Estimated by a model fitted to DFT

polar orthorhombic HfO<sub>2</sub> (#29), nearest-neighbor Mn<sub>i</sub>–Mn<sub>Hf</sub> pair | ML-estimated HSE06 (remark: shallow levels aren't counted) | transition level above valence band (+4/+3) 1.22 eV